Predictions of a model fitted to DFT for known or invented materials (not first-principles results).

| compound | theory | remark | result |
|---|---|---|---|
| a-Zr0.9La0.1O1.95/InP | ML-r²SCAN with hybrid band edges | a learned potential made the glass; this method failed a lab check | conduction band offset ΔE_c (positive if lower in InP) 2.15 eV |
| a-Pr0.6Zr0.4O1.03N0.44/Ge7Sn | ML-r²SCAN with hybrid band edges | a learned potential made the glass; this method failed a lab check; 4f levels left out | conduction band offset ΔE_c (positive if lower in Ge7Sn) 2.29 eV |
| a-La0.6Dy0.4O1.5/ML MoS2 | ML-r²SCAN with hybrid band edges | a learned potential made the glass; this method failed a lab check; 4f levels left out | conduction band offset ΔE_c (positive if lower in MoS2) 3.62 eV |
| amorphous Ca0.6La0.4O1.2 on SiGe3 | ML-r²SCAN with hybrid band edges | a learned potential made the glass; this method failed a lab check | conduction band offset ΔE_c (positive if lower in SiGe3) 2.05 eV |